All values below are estimates from a machine-learned model of what the named method would give, not calculations or measurements. Some random noise has been added.

Note that the ML-r2SCAN relaxed separation work for the Au(001)/B-terminated NbB<sub>2</sub>(0001) interface after the addition of 1/3 ML of sulfur (remark: not checked against measurements) is 0.7 J m⁻².
For reference, the ML-r2SCAN work of separation (relaxed separated slabs minus the joined interface, per unit area, with the impurity on its preferred side) for the Ag(111)-on-Mo-terminated Mo<sub>2</sub>B(001) interface carrying hydrogen at 0.38 monolayer coverage (remark: not checked against measurements) is about 1.87 J m⁻².
The entry for TiSi(210) covered first with nitrogen at 0.55 monolayer coverage and then with TiN(001) (remark: not checked against measurements) records the ML-r2SCAN impurity-modified work of separation as about 0.4 J m⁻².
With ML-r²SCAN+rVV10, the impurity-modified work of separation for an interface holding oxygen at a dose of 2.6e14 cm^-2 between Au(001) and HfSiO<sub>4</sub>(100) (remark: this method failed a lab check: a work of adhesion's change between two substrates) is about 1.4 J m⁻².
The ML-r2SCAN prediction for the work of separation (relaxed, with the impurity staying on whichever surface gives the lower energy) of the Rh(001)-on-CaF<sub>2</sub>(111) interface carrying 0.13 ML of chlorine (remark: not checked against measurements) is 0.07 J m⁻².
With exchange and correlation described by ML-r²SCAN+rVV10, the relaxed separation work (lower of the values for leaving the impurity on the film or on the substrate) for the Ni(001)/tetragonal zirconia-type HfO<sub>2</sub>(101) stack with hydrogen at a coverage of 0.67 ML between the layers (remark: this method failed a lab check: a work of adhesion's change between two substrates) is about 0.9 J m⁻².
The ML-r2SCAN prediction for the relaxed interfacial work of separation of a film of Hf(0001) on Pd<sub>2</sub>Si(11-21) with fluorine at a dose of 1.1e15 cm^-2 at the interface (remark: not checked against measurements) is 0.1 J m⁻².
The relaxed work of separation obtained with ML-r2SCAN for an interface holding 1.62 ML of boron between Na(110) and baddeleyite-type ZrO<sub>2</sub>(111) (remark: not checked against measurements) is 0.7 J m⁻².
ML-r²SCAN+rVV10 puts the work of adhesion (energy per area to part the interface into relaxed surfaces, leaving the impurity where the energy is lower) for the Ni(111)/rutile-type TiO<sub>2</sub>(101) boundary decorated with sulfur impurities at 1.2e15 cm⁻² (remark: this method failed a lab check: a work of adhesion's change between two substrates) at 0.4 J m⁻².
System: the RuAl(110)/Mo<sub>2</sub>C(111) boundary decorated with oxygen at a dose of 1.1e15 cm^-2 (remark: this method has passed no lab check, and failed one on pairs that react); functional: ML-r²SCAN+rVV10; work of separation: 2.19 J m⁻².
The value we adopt for the ML-r2SCAN relaxed work of separation (cost per unit area of detaching the film, with the impurity on the more favourable face) of Co-terminated CoSi(111) coated with Mo(110), with chlorine at a coverage of 0.57 ML at the boundary (remark: not checked against measurements) is about 0.0 J m⁻².
Here the relaxed film-substrate work of separation for the Cr(110)/N-terminated tungsten carbide-type TaN(0001) boundary decorated with a sheet density of 2.0e14 boron atoms per cm² (remark: not checked against measurements) is given by ML-r2SCAN as 4.41 J m⁻².
